Estimates for ideal, clean interfaces

cubic ErMg (110) deposited on triclinic HfZrO4 (001) [baddeleyite (001)]; estimated r2SCAN+rVV10 (remark: this method failed a lab check: work of separation); interfacial work of separation 2.23 J/m2
hexagonal LaZn5 (10-10) deposited on tetragonal Cu2ZnSnS4 (100); estimated r2SCAN+rVV10 (remark: this method failed a lab check: work of separation); interfacial work of separation 2.03 J/m2
cubic RuAl (110) deposited on tetragonal LaSF (001); estimated r2SCAN+rVV10 (remark: this method failed a lab check: work of separation); interfacial work of separation 1.74 J/m2
cubic NbIr3 (100) deposited on hexagonal Cr2AlC (0001); estimated r2SCAN+rVV10; interfacial work of separation 5.92 J/m2